- cubic hafnium oxide (110) covered by Nb3Al2C(110): ML-r2SCAN+rVV10 with HSE06 band edges (remark: this method failed a lab check) hole barrier height 4.12 eV
- gallium arsenate (0001) covered by cobalt disilicide (111): ML-r2SCAN+rVV10 with HSE06 band edges (remark: this method failed a lab check) hole barrier height 4.60 eV
- Zr2N2S(0001) covered by platinum(111): ML-r2SCAN+rVV10 with HSE06 band edges (remark: this method failed a lab check) hole barrier height 1.15 eV
- AgCd2GaS4(100) covered by Pd3S(111): ML-r2SCAN+rVV10 with HSE06 band edges (remark: this method failed a lab check) hole barrier height 1.40 eV
- beryllium telluride (110) covered by LaRh(010): ML-r2SCAN+rVV10 with HSE06 band edges (remark: this method failed a lab check) hole barrier height 1.42 eV
- Pm-3m FeNi3(111) on P2/c ZnWO4(010): ML-r2SCAN+rVV10 with HSE06 band edges (remark: this method failed a lab check) hole barrier height 3.79 eV
- lanthanum gallate (110) covered by Zr3O(0001), lattice match 3: ML-r2SCAN+rVV10 with HSE06 band edges (remark: this method failed a lab check) hole barrier height 3.73 eV
- magnesium oxide (100) covered by ZrRu(100), lattice match 2: ML-r2SCAN+rVV10 with HSE06 band edges (remark: this method failed a lab check) hole barrier height 3.98 eV
- copper indium oxide (11-20) covered by bismuth(01-12): ML-r2SCAN+rVV10 with HSE06 band edges (remark: this method failed a lab check) hole barrier height 1.22 eV
- zinc phosphide (001) covered by copper(100): ML-r2SCAN+rVV10 with HSE06 band edges (remark: this method failed a lab check) hole barrier height 0.38 eV
- rubidium oxide (110) covered by titanium nitride (100), lattice match 4: ML-r2SCAN+rVV10 with HSE06 band edges (remark: this method failed a lab check) hole barrier height 2.42 eV
- neodymium disulfide (100) covered by nickel monosilicide (111): ML-r2SCAN+rVV10 with HSE06 band edges (remark: this method failed a lab check; 4f levels left out) hole barrier height 1.23 eV